Rough figures, taken from calculations and perturbed at random.

For a system consisting of an oxygen divacancy (V_O–V_O) in m-ZrO2, the approximate HSE06 hybrid DFT (0/−1) thermodynamic transition level below the conduction band edge is about 0.39 eV.
Density functional theory with approximate HSE06 hybrid DFT puts the (+3/+2) thermodynamic transition level below the conduction band edge for the lanthanum-copper pair (La_Al–Cu_i) in α-Al2O3 (R-3c) (remark: La_Al–Cu_i(+2) is lower with its parts further apart) at 7.1 eV.
We report the approximate HSE06 hybrid DFT (+1/−1) thermodynamic transition level below the conduction band edge for the chlorine-vacancy pair (Cl_Te–V_Cd) in zinc-blende CdTe as about 1.3 eV.
With exchange and correlation described by approximate HSE06 hybrid DFT, the (−2/−3) thermodynamic transition level below the conduction band edge for the titanium-oxygen pair (Ti_Hf–O_i) in monoclinic HfO2 (P21/c) is about 0.84 eV.
In the approximate HSE06 hybrid DFT description of Ge on Si's site next to Si on C's site in 4H-SiC (P63mc) (remark: Ge_Si–Si_C(+1) can rearrange into a lower defect; Ge_Si–Si_C(0) can rearrange into a lower defect), the (+1/0) thermodynamic transition level below the conduction band edge is 2.72 eV.
Estimated (−2/−3) thermodynamic transition level below the conduction band edge for Nb on Hf's site next to Sr on Hf's site in monoclinic HfO2 (P21/c) (approximate HSE06 hybrid DFT): 0.80 eV.
In the case of the tin-vacancy pair (Sn_Ga–V_As) in zinc-blende GaAs (remark: Sn_Ga–v_As(-1) can rearrange into a lower defect; Sn_Ga–v_As can rearrange into a lower defect), the (0/−1) thermodynamic transition level below the conduction band edge from approximate HSE06 hybrid DFT is 0.1 eV.
Approximate HSE06 hybrid DFT (+1/0) thermodynamic transition level below the conduction band edge for the selenium-zinc pair (Se_Si–Zn_Si) in diamond cubic Si (Fd-3m): 1.16 eV.
In this work, the (+2/+1) thermodynamic transition level below the conduction band edge for chlorine on the carbon site (Cl_C) in 3C-SiC at the approximate HSE06 hybrid DFT level is 0.16 eV.
Evaluating the (+3/+2) thermodynamic transition level below the conduction band edge for the silicon-vacancy pair (Si_Sc–V_Sc) in bixbyite Sc2O3 (remark: the host may rearrange around Si_Sc–v_Sc(+3); the host may rearrange around Si_Sc–v_Sc(+2)) with approximate HSE06 hybrid DFT gives 4.61 eV.
We consider Al on C's site next to O on C's site in C (Fd-3m) (remark: Al_C–O_C(-3) may not be converged; at or just beyond a band edge in HSE06), for which the approximate HSE06 hybrid DFT (−2/−3) thermodynamic transition level below the conduction band edge is about 0.45 eV.
For Li on Al's site next to Y on Al's site in wurtzite AlN (P63mc), the approximate HSE06 hybrid DFT (−1/−2) thermodynamic transition level below the conduction band edge is 3.98 eV.
